Sample: LiYb0.8Tm0.2S2. Known ML-estimated band gap energy: 2.7 electron-volts.